Estimated by a model fitted to DFT

surrogate r²SCAN+rVV10 gives cubic HoHg(110) covered by tetragonal WSi₂(101) a work of separation per unit area of 2.78 J/m2.
surrogate r²SCAN+rVV10 predicts that cubic LuPd(110) covered by tetragonal VNi₃(112) has a work of separation per unit area of 3.8 J/m2.
surrogate r²SCAN+rVV10 predicts that cubic TmMg(100) covered by orthorhombic Y₃Ge₄(001) has a work of separation per unit area of 2.56 J/m2.
surrogate r²SCAN+rVV10 predicts that hexagonal NbSe₂(0001) covered by tetragonal TiAlN₂(110) [rock salt (100)] has a work of separation per unit area of 1.55 J/m2.